Estimates, from a fitted model

# ML-estimated highest Raman-active frequency [cm⁻¹]; ML-estimated Debye temperature [kelvin]; ML-estimated shear modulus μ [GPa]
TaCl₂S, 489, 183, 17.1
Ga₂Si₂O₇, 1158, 613, 72
In₆Hf₂La₂Se₁₁S₅, 309, 216, 23.8
CaSr₃P₂O₉, 1090, 480, 48.3
SnNCl, 664, 260, 27.9
RbSbF4, 538, 189, 10.1
MgBa₂Si₂S₇ (P4̄2₁m), 619, 272, 19.2
ZnNb₂Sr₃O₉, 823, 401, 62